# Surrogate-model predictions for known or invented materials (not simulated directly)

Compound & Symmetry & Method & εs \\
\hline
Sc9Nb3Se14O7 & R3 & ML-DFT-r2SCAN & 25.4 \\
Y3Th2Cu3Te8S2 & C2/c & ML-r2SCANh & 18.6 \\
NaAlSe2 & R-3 & ML-DFT-r2SCAN & 8.5 \\
ScGaAs2 & Pna21 & ML-r2SCAN+rVV10 & 13.7 \\
Cs2VBr5 & P4/nmm & ML-r2SCAN+rVV10 and PBEsol+U & 6.32 \\
K3Na3Li3As14P7 & P31m & ML-DFT-r2SCAN & 10.7 \\
Si2OSe3 & P-4n2 & ML-DFT-r2SCAN & 6.11 \\
AmCuNi3Mo2O9 & P21 & ML-PBEsol+U & 17.5 \\
Tl2AcMnO6 & P1 & ML-DFT-r2SCAN & 20.6 \\
ThO2 & P42/mnm & ML-DFT-r2SCAN & 20.1 \\
Cr(TeO3)Cl & P1 & ML-DFT-r2SCAN & 10.5 \\
LuP3O9 & Cc & ML-DFT-r2SCAN & 5.58 \\
LuAlZn4HgS9 & I41md & ML-r2SCAN and r2SCAN+rVV10 & 10.1 \\
TlAgRhF6 & P312 & ML-DFT-r2SCAN & 9.0 \\
CsCoOS & P2/m & ML-r2SCAN and HSE06 & 7.7 \\
Sc2TiO5 & Cm & ML-DFT-r2SCAN & 20.3 \\
Sr2HfTa2WO12 & P3 & ML-DFT-HSE06 & 15.2 \\
NaClF2 & R-3m & ML-DFT-r2SCAN & 5.81 \\
Cu4WO5 & P42nm & ML-DFT-r2SCAN & 13.0 \\
CeBiTaO6 & P212121 & ML-DFT-HSE06 & 49.3 \\
Ce2O2(O2) & P-3m1 & ML-r2SCANh & 26.3 \\
BaSnAl2Se6 & P1 & ML-DFT-r2SCAN & 13.5 \\
InP3O9 & Cc & ML-r2SCAN+rVV10, with HSE06's ε∞ & 5.51 \\
Cs2SnSb2 & Ibam & ML-r2SCAN and r2SCAN+rVV10 & 10.1 \\
Mg2Zr3Cd4S4O8 & C2/c & ML-DFT-r2SCAN & 20.3 \\
Bi2GeS5 & P42/mcm & ML-r2SCAN and r2SCAN+rVV10 & 43.4 \\
CdAsP & I212121 & ML-DFT-r2SCAN & 15.2 \\
BaZnF4 & I41/a & ML-DFT-r2SCAN & 11.6 \\
Mg5(BO3)3F & Pm & ML-DFT-r2SCAN & 7.2 \\
CdZrO3 & R-3 & ML-DFT-r2SCAN & 16.6 \\
CaDy2Te4 & P2/m & ML-r2SCANh & 14.2 \\
AgV(SeO4)2 & R-3 & ML-r2SCAN+U and HSE06 & 14.0 \\